BiLaO3 (Pnma), at 300 K by ML-DFT-r2SCAN -> median phonon group velocity (heat-carrying modes) 2.0 km/s
CdMgLi2P2 (I-42d), at 300 K by ML-DFT-r2SCAN -> median phonon group velocity (heat-carrying modes) 3.1 km/s
Sn2ZrHf2Se8 (Fmm2), at 300 K by ML-r2SCAN+rVV10 -> median phonon group velocity (heat-carrying modes) 1.6 km/s
Sn2K2Se5 (C2/c), at 300 K by ML-r2SCAN+rVV10 -> median phonon group velocity (heat-carrying modes) 1.5 km/s